Surrogate-model predictions for real and hypothetical materials.

We ran ML-RPBE on LaAuTe(112) surface (P4/nmm, tetragonal) and found that its adsorption energy of O by RPBE is -0.3 eV.